Surrogate-model predictions

crystal; functional; remark; work of interfacial separation [J/m²]
AcH2(111)/InSe(0001) [P-6m2]; ML-r2SCAN+rVV10; this method failed a lab check: work of separation; 1.3
Pm-3m LuMg(110) on Pm-3m HoHg(111); ML-r2SCAN+rVV10; -; 2.21
Ni3Se2(01-12)/Lu(0001); ML-r2SCAN+rVV10; -; 2.89
HfW2(100)/ScAl3(100); ML-r2SCAN+rVV10; -; 4.11